Formula  Space group  Case  Theory  Remark  Result
1L SnSe contacted by TaC (100)  -  -  ML-r2SCAN+rVV10  -  unrelaxed work of separation W_sep 0.85 J m-2
a-Sc0.9Al0.1O1.5/1L WS2  -  -  ML-r2SCAN with hybrid band edges  a learned potential made the glass; this method failed a lab check  conduction band offset (Sc0.9Al0.1O1.5 relative to WS2) 2.38 eV
BaAc2ZnO5  I4/mcm  -  ML-HSE06  -  optical permittivity ε_opt 4.07
RbGdSe4  P4/nbm  (100) surface plane, from the bulk band edges  ML-HSE06  -  E_vac − E_VBM 4.54 eV
Sr8Ti2Co2CuO17  Cmmm  -  ML-r2SCAN+U and HSE06  -  ε(0) 22.6
Cu (001)/A-type sesquioxide-type La2O3 (0001) interface  -  -  ML-r2SCAN+rVV10 with HSE06 band edges  -  n-type barrier height 2.04 eV
Ca2TiS4  Pbam  -  ML-r2SCAN+rVV10  without LO-TO splitting  highest-frequency Γ mode without LO–TO splitting 354 cm⁻¹
Na2MoF8  P1  -  ML-r2SCAN  -  electron effective mass m* 19.9 m₀
NaCaHCl2  P4/nmm  (101) surface plane  ML-r2SCAN+rVV10  -  E_vac − E_VBM 6.12 eV
ZnSiF6  R-3  at 300 K  ML-r2SCAN  -  isotopically pure κph 5.5 W/m-K
CaRu2C2  I4/mmm  (112) surface plane  ML-PBEsol  -  work function 4.04 eV
Mg2NiHg  Fm-3m  (100) surface plane  ML-RPBE  -  E_ads(H) from RPBE -0.17 eV
Sc2PdGe2  P4/mbm  -  ML-r2SCAN  -  Drude plasma energy ħΩ_p 2.89 eV
face-centered cubic Pd (100)/chalcopyrite AgGaTe2 (101), fit 2  -  -  ML-r2SCAN+rVV10 with HSE06 band edges  this method failed a lab check  n-type barrier height 0.68 eV
Hf(TiO4)2·4H2O  Fddd  -  ML-r2SCAN+rVV10  -  G-modulus 38.6 GPa
AgO (silver(II) oxide)  C2/c  at a temperature of 300 K  ML-r2SCAN  -  isotopically pure κph 8.3 W/m-K